{"compound": "a-AsTe3", "method": "ML-r²SCAN+D3", "remark": "a learned potential made the glass", "formation energy per atom (ΔE_f) [eV/atom]": 0.12}
{"compound": "a-Se-Te-Ge-Sb (26 at.% Te, 22 at.% Ge and 21 at.% Sb, balance Se)", "method": "ML-r²SCAN+D3", "remark": "a learned potential made the glass", "formation energy per atom (ΔE_f) [eV/atom]": -0.07}
{"compound": "a-Y-Al-Si-Sc-O (cation ratio Y:Al:Si:Sc = 53:25:14:8)", "method": "ML-r2SCAN meta-GGA", "remark": "a learned potential made the glass", "formation energy per atom (ΔE_f) [eV/atom]": -3.47}
{"compound": "amorphous As66Ta34 oxynitride with 7% N", "method": "ML-r2SCAN meta-GGA", "remark": "a learned potential made the glass", "formation energy per atom (ΔE_f) [eV/atom]": -2.16}
{"compound": "amorphous Si52Ta27Y21 oxynitride with 40% N", "method": "ML-r2SCAN meta-GGA", "remark": "a learned potential made the glass", "formation energy per atom (ΔE_f) [eV/atom]": -2.29}
{"compound": "a-Se-As-Si (26 at.% As and 11 at.% Si, balance Se)", "method": "ML-r²SCAN+D3", "remark": "a learned potential made the glass", "formation energy per atom (ΔE_f) [eV/atom]": -0.15}
{"compound": "a-S-Si-Ga-As (32 at.% Si, 11 at.% Ga and 9 at.% As, balance S)", "method": "ML-r²SCAN+D3", "remark": "a learned potential made the glass", "formation energy per atom (ΔE_f) [eV/atom]": -0.41}
{"compound": "a-Te-Ge-As-Ga (23 at.% Ge, 22 at.% As and 20 at.% Ga, balance Te)", "method": "ML-r²SCAN+D3", "remark": "a learned potential made the glass", "formation energy per atom (ΔE_f) [eV/atom]": -0.09}
{"compound": "amorphous Ti90Al10 oxide", "method": "ML-r2SCAN meta-GGA", "remark": "a learned potential made the glass", "formation energy per atom (ΔE_f) [eV/atom]": -2.71}
{"compound": "a-Al-Ta-Si-O (cation ratio Al:Ta:Si = 65:24:11)", "method": "ML-r2SCAN meta-GGA", "remark": "a learned potential made the glass", "formation energy per atom (ΔE_f) [eV/atom]": -3.05}
{"compound": "amorphous As19Si16Se65", "method": "ML-r²SCAN+D3", "remark": "a learned potential made the glass", "formation energy per atom (ΔE_f) [eV/atom]": -0.21}
{"compound": "a-Si-Y-Ta-O (cation ratio Si:Y:Ta = 38:34:28)", "method": "ML-r2SCAN meta-GGA", "remark": "a learned potential made the glass", "formation energy per atom (ΔE_f) [eV/atom]": -3.23}